# ML estimates for known or invented materials (not first-principles results)

BaSnSbIr₃ [Pmma] / ML-r2SCAN / estimated bandgap energy: 0.00 eV
Cu₃MnS₄ [Pmn2₁] / ML-r2SCAN / plasma energy ħω_p: 2.09 eV
SeO3 [C2/m] / ML-r2SCAN+rVV10 (remark: without LO-TO splitting) / maximum zone-center phonon frequency (no LO-TO splitting): 1000 cm-1
K₃TeP₂Cl(010) surface [Amm2] / ML-r2SCAN+rVV10 / surface energy: 0.27 J/m²
Am2O2At [C2/m], neutral O vacancy, O-rich / ML-r2SCAN / energy of formation: 5.77 eV
Si₂GeSe₃ [Imma] / ML-HSE06 / estimated bandgap energy: 0.11 eV
ScN [P6₃mc], niobium atom occupying a scandium lattice site (Nb_Sc) / ML-HSE06 (remark: further charges may be stable) / charge-state transition level (+1/0) referenced to the VBM: 2.75 eV
F4̄3m InSb (100) grown on Fddd RuAl₂ (001) / ML-r2SCAN+rVV10 with HSE06 band edges / valence-band offset (InSb minus RuAl₂): -0.43 eV
ErYLa₂O₆ [Pmc2₁] / ML-r2SCAN / electronic dielectric constant: 4.28
a-Ti₀.₇₇Si₀.₂Al₀.₀₃Ox / ML-r2SCAN+rVV10 (remark: a learned potential made the glass) / E-modulus: 104 GPa
HfSi15C16 [P3m1], (11-20) surface / ML-r2SCAN / valence band maximum below the vacuum level: 5.35 eV
Cs₂Np₂(AsO₄)F₇ [P2₁/c] / ML-r2SCAN / m_e*: 33 m_e